Surrogate-model predictions

Formula; Theory; Remark; Work of separation [J/m2]
TeO2(101) (paratellurite type)–Pd(001) interface; ML-predicted r2SCAN+rVV10; this method failed a lab check: a work of adhesion's change between two substrates; 1.11
Pm-3n Cr3Si(111) grown on P63mc AlN(0001)A; ML-predicted r2SCAN+rVV10; this method failed a lab check: work of separation; 4.33
Im-3m W(110) grown on Pm-3n V3Ge(111); ML-predicted r2SCAN+rVV10; -; 4.93
Fm-3m Th(110) on P63/mmc Tc(0001); ML-predicted r2SCAN+rVV10; -; 3.69